ML-r²SCAN shifted to the HSE06 gap predicts that the magnesium zirconium iron antimonide MgZrFe2Sb2 (I-42d) has a refractive index at long wavelengths of 4.38.
ML-r²SCAN shifted to the HSE06 gap predicts that the sodium gadolinium oxide NaGdO2 (R-3m) has a refractive index at long wavelengths of 1.84.
ML-r²SCAN shifted to the HSE06 gap predicts that Ba2Am2TiZnO8 (P1) has a refractive index at long wavelengths of 2.13.
ML-r²SCAN shifted to the HSE06 gap gives Ca3ScAlSb4 (P1) a refractive index at long wavelengths of 3.31.
ML-r²SCAN+rVV10 shifted to the HSE06 gap predicts that LaYTe3 (P21/m) has a refractive index at long wavelengths of 3.03.
ML-r²SCAN+U shifted to the HSE06 gap gives FeTl2SiP4 (P21/c) a refractive index at long wavelengths of 3.69.
ML-r²SCAN+rVV10 shifted to the HSE06 gap predicts that InSc3AsP3Se4 (R3m) has a refractive index at long wavelengths of 3.22.
ML-r²SCAN shifted to the HSE06 gap predicts that Rb4Np2BeZn3O8 (P-1) has a refractive index at long wavelengths of 1.97.
ML-r²SCAN+U shifted to the HSE06 gap predicts that the cesium lithium titanium fluoride Cs2LiTiF6 (C2/m) has a refractive index at long wavelengths of 1.511.
ML-r²SCAN shifted to the HSE06 gap gives Li2ThAs2 (P-3m1) a refractive index at long wavelengths of 3.20.
ML-r²SCAN+rVV10 shifted to the HSE06 gap gives the cesium sodium nickel bromide Cs2Na2NiBr6 (P-1) a refractive index at long wavelengths of 1.74.
ML-r²SCAN shifted to the HSE06 gap gives the tin tantalum oxide SnTa2O6 (C2/m) a refractive index at long wavelengths of 2.20.
ML-r²SCAN shifted to the HSE06 gap with spin–orbit coupling gives PbLi2GeS4 (I-42m) a refractive index at long wavelengths of 2.66.
ML-r²SCAN+U shifted to the HSE06 gap predicts that Sr3NdV2O8 (Amm2) has a refractive index at long wavelengths of 2.42.
ML-r²SCAN+U shifted to the HSE06 gap gives Fe2LiKSi4O12 (C2) a refractive index at long wavelengths of 1.71.
ML-r²SCAN+rVV10 shifted to the HSE06 gap predicts that Y4Se5O (P21/m) has a refractive index at long wavelengths of 2.56.
ML-r²SCAN shifted to the HSE06 gap gives Cs3Na2PdF9 (Pmn21) a refractive index at long wavelengths of 1.569.
ML-r²SCAN shifted to the HSE06 gap gives In3AlHf2Sr2O12 (R3c) a refractive index at long wavelengths of 1.92.
ML-r²SCAN+U shifted to the HSE06 gap gives the nickel hafnium fluoride NiHfF6 (R-3) a refractive index at long wavelengths of 1.490.
ML-r²SCAN+rVV10 shifted to the HSE06 gap predicts that C16H15ClO2S (P-1) has a refractive index at long wavelengths of 1.80.
ML-r²SCAN shifted to the HSE06 gap gives AlScCS (R-3m) a refractive index at long wavelengths of 2.79.
ML-r²SCAN shifted to the HSE06 gap gives Rb5BPt2C11 (Ama2) a refractive index at long wavelengths of 2.20.
ML-r²SCAN shifted to the HSE06 gap predicts that Mo2Ag6O7IF3 (P3m1) has a refractive index at long wavelengths of 2.20.
ML-r²SCAN shifted to the HSE06 gap predicts that Na4CrNp3S8 (R3m) has a refractive index at long wavelengths of 2.58.